A fitted model's guesses

At the ML-r2SCAN level, Cu3 Nb2 O8 [P-1] (temperature: 300 K) shows a frequency at 50% cumulative lattice thermal conductivity of 59 cm⁻¹.

According to ML-r2SCAN+rVV10 shifted to the HSE06 gap, Ba1 Mg1 O3 Sr1 [Cmcm] has an ideal PCE at 0.5 μm absorber thickness (direct transitions only) of 0 %.

According to ML-r2SCAN+U, the (001) surface of Sr2MnWO6 [I4/m] (from the bulk band edges) has an EA of 1.2 eV.

According to ML-r2SCAN+U, VSi2O7 [Fdd2] has a mean sound velocity v_m of 3.7 km/s.